Properties predicted by machine learning

Calculations on AlBiB8Sb6O24 (P-1) with ML-r²SCAN+U yield a phonon free energy at 100 K of 93.6 meV/atom.